Estimates, from a fitted model

For each compound: ML-estimated θ_D [K]; ML-estimated bulk modulus [gigapascals]; ML-estimated Vickers hardness [GPa]
Ba1.8Eu0.2Si5N8: 608, 151, 18.8
Fe2Ge2B: 469, 164, 8.3
Pd2Ru4O: 366, 256, 4.66
Mn1.55Fe1.45P: 491, 157, 8.0
Ni0.85V2Se1.6S2.4: 323, 84, 3.89
Al1.01Co0.495Ni0.4653Rh0.0297: 534, 169, 6.3
GeSb: 218, 40.8, 1.05
Au0.19Pd0.81Te2: 205, 63, 1.88
Co2Rb6O5: 194, 34.2, 1.77
V4PrClS12: 279, 36.5, 2.94
ZrAs1.386Al0.014Se0.5: 354, 113, 4.81
SiNbPb [Pnma]: 269, 110, 4.73
V0.36Ta0.64: 258, 191, 4.27
Fe2EuGe2: 292, 69, 4.42
Ce2Ca3Si5 [P4/mnc]: 340, 64, 5.0
Sr0.4Ca0.6Cu1.86P2: 331, 81, 4.07